These calculated values have been blurred a little, so none is exact.

Evaluating the (6+/4+) charge transition level above the VBM for the Al(Si)–N(O) complex in zircon-type ZrSiO4 (remark: Al_Si–N_O(+6) has rearranged away from the named sites; Al_Si–N_O(+6) may not be converged; Al_Si–N_O(+4) has rearranged away from the named sites) with approximate PBE0 gives 1.4 eV.
With approximate HSE06, the (−/3−) charge transition level above the VBM for the N(P)–V(P) complex in Ga1 P1 (remark: N_P–v_P(-3) can rearrange into a lower defect; N_P–v_P can rearrange into a lower defect) is 2.19 eV.
As for the Ti(Hf)–Y(Zr) complex in ordered Hf0.5Zr0.5O2 (Pc, ordered alloy), the (−/2−) charge transition level above the VBM with approximate r²SCAN comes out at about 3.7 eV.
In this work, the (−/3−) charge transition level above the VBM for the N(As)–V(As) complex in As1 Ga1 (remark: N_As–v_As(-3) can rearrange into a lower defect; N_As–v_As can rearrange into a lower defect; at or just beyond a band edge in HSE06) at the approximate HSE06 level is 0.86 eV.
What does approximate HSE06 give for the (2+/+) charge transition level above the VBM of Ga on Ti's site next to a vacancy of O in rutile TiO2 (P42/mnm) (remark: sensitive to the host's soft mode)? about 1.2 eV.
Applied to V(In) in bixbyite In2O3 (Ia-3) (remark: the host may rearrange around v_In(+1)), approximate r²SCAN gives the (+/0) charge transition level above the VBM as about 0.33 eV.
Checked the approximate r²SCAN (2+/0) charge transition level above the VBM for the F(O)–Si(La) complex in hexagonal La2O3 (P-3m1) and got 3.2 eV.
For the (+/0) charge transition level above the VBM of C on Si's site next to Hf on Si's site in α-quartz SiO2 (P3221) (remark: C_Si–Hf_Si can rearrange into a lower defect), approximate HSE06 yields 1.3 eV.
Note on N on O's site next to Ti on Hf's site in monoclinic HfO2 (P21/c): (3+/2+) charge transition level above the VBM with approximate HSE06 is about 1.76 eV.
[approximate PBE0] The (+/0) charge transition level above the VBM for the La(Hf)–V(O) complex in monoclinic HfO2 is 4.1 eV.
Estimated (0/2−) charge transition level above the VBM for Al on La's site next to interstitial O in hexagonal La2O3 (P-3m1) (approximate PBE0): 2.1 eV.
Using approximate r²SCAN, we find that the (2−/3−) charge transition level above the VBM for the N(Se)–V(W) complex in 2H-WSe2 (P63/mmc) is 1.16 eV.
[approximate r²SCAN] The (2−/3−) charge transition level above the VBM for the Mn(Ga)–V(Ga) complex in Ga1 N1 is about 1.6 eV.
Going by approximate r²SCAN, the (−/2−) charge transition level above the VBM for the C(O)–Zr(Al) complex in α-Al2O3 (R-3c) (remark: C_O–Zr_Al(-2) is lower with its parts further apart; C_O–Zr_Al(-2) has rearranged away from the named sites; the host may rearrange around C_O–Zr_Al(-2)) should be about 6.39 eV.
